# Approximate values from a learned model for real and hypothetical materials (not first-principles results)

* Fr2KRbCl4O16 (R-3m): ML-r²SCAN shifted to the HSE06 gap estimated optical absorption onset relative to Eg 1.077 eV
* ordered Cs0.4K0.6H2Br3 (P4bm): ML-r²SCAN shifted to the HSE06 gap+SOC estimated optical absorption onset relative to Eg 0.167 eV
* CoCeF6 (R-3): ML-r²SCAN+U shifted to the HSE06 gap estimated optical absorption onset relative to Eg 0.068 eV
* Rb3V3O8 (P-3m1): ML-r²SCAN+U shifted to the HSE06 gap estimated optical absorption onset relative to Eg 0.070 eV